Estimates from a network trained on simulations for possibly hypothetical materials (not first-principles results):

At the ML-r²SCAN with HSE06 band edges level, a PtSn4/H-terminated diamond(001) Schottky junction (remark: this method failed a lab check) shows an electron injection barrier of 4.91 eV.

At the ML-r²SCAN level, ZrBi on InGaP2(001) shows an energy per unit interface area of -0.14 J/m2.

According to ML-r²SCAN+rVV10, C9H12O5 (space group P21, monoclinic) has an electron effective mass m* of 7.7 m₀.

At the ML-r²SCAN level, Sn3RhY (space group I4mm, tetragonal) shows a plasma frequency of 3.45 eV.

At the ML-r²SCAN level, Pd2AlLa5O13 (space group R-3m, rhombohedral) shows a mean κ_lat at room temperature with no phonon–isotope scattering (r2SCAN phonon BTE) of 3.5 W m-1 K-1.

According to ML-r²SCAN with HSE06 band edges, a substitutional S impurity at the O site in Sn3Sc2GeO11 (space group Cm, monoclinic) (under the most favorable growth conditions for the defect) (remark: further charges may be stable) has a formation energy for EF in the middle of the band gap of 1.91 eV.

According to ML-r²SCAN, GaAlP2 (space group P3m1) (at 300 K) has a kL (no isotope scattering) of 66 W m-1 K-1.

According to ML-r²SCAN+rVV10 with HSE06 band edges, Si(110) deposited on TiPtSn(110) has a valence band offset Ev(Si) − Ev(TiPtSn) of 0.02 eV.

At the ML-HSE level, Na5SiP3 (space group C2, monoclinic) shows a predicted band gap of 1.81 eV.

According to ML-r²SCAN, Dy2B4O9 (space group P-1, triclinic) has an electron effective mass m* of 4.0 m₀.

At the ML-r²SCAN level, crystalline TaZr in contact with a-HfSiO4, interfacial oxygen 4.5 nm⁻² (remark: a learned potential made the glass) shows a work of separation W_sep without relaxation of 2.08 J/m2.

At the ML-r²SCAN level, BiKSi2O6 (space group C2/c, monoclinic) shows a mean κ_lat at room temperature with no phonon–isotope scattering (r2SCAN phonon BTE) of 2.24 W m-1 K-1.